Calculated results with some random noise added

With approximate HSE06, we obtain for the nearest-neighbour pair of N substituting for Si and Al at a site normally held by Si in silicon a binding energy for all-neutral constituents of 2.79 eV.
Calculations on a complex of La in place of one Zr atom and a Mg_Zr substitution in monoclinic ZrO2 (space group P21/c) with approximate HSE06 yield an energy released by the reaction La_Zr(-1) + Mg_Zr(-2) → La_Zr–Mg_Zr(-3) of -0.88 eV.
With approximate HSE06, we obtain for the F_O-V_Hf complex in polar orthorhombic HfO2 (remark: F_O–v_Hf(-5) may not be converged; F_O–v_Hf can rearrange into a lower defect; v_Hf(-4) may not be converged; v_Hf can rearrange into a lower defect) a binding energy at E_F = the conduction band's bottom of 0.58 eV.
With approximate HSE06, we obtain for C occupying one Al site directly beside one C atom in place of a host Al atom in alpha-Al2O3 (space group R-3c) (remark: the host may rearrange around C_Al–C_Al(0); C_Al–C_Al(0) may not be converged) a binding energy (positive if they attract) (C_Al(0) + C_Al(0) → C_Al–C_Al(0)) of 5.59 eV.
With approximate HSE06, we obtain for the P_C-V_Si complex in 4H-SiC (remark: P_C–v_Si(0) can rearrange into a lower defect; P_C–v_Si can rearrange into a lower defect; v_Si can rearrange into a lower defect) a pair binding energy for a Fermi level at the valence band's top of 1.42 eV.
Calculations on a complex of Y substituting for Al and an Y atom occupying an Al site in wurtzite AlN (space group P63mc) with approximate HSE06 yield a binding energy for all-neutral constituents of -0.26 eV.
Calculations on one As atom in place of a host Si atom and C occupying one O site side by side in alpha-quartz SiO2 with approximate HSE06 (remark: As_Si–C_O(-3) has rearranged away from the named sites; the host may rearrange around As_Si–C_O(-3); As_Si–C_O(-3) may not be converged; As_Si–C_O can rearrange into a lower defect) yield a charge-conserving binding energy for As_Si(-1) + C_O(-2) → As_Si–C_O(-3) of -0.63 eV.
With approximate HSE06, we obtain for a complex of a P atom occupying a Si site and a vacant O site in ZrSiO4 (space group I41/amd) a neutral complex dissociation energy of 1.55 eV.
With approximate HSE06, we obtain for a nearest-neighbor pair of Sn on the Ga site and an Al atom occupying a Ga site in wurtzite GaN (space group P63mc) a binding energy (positive if they attract) (between neutral defects) of -0.48 eV.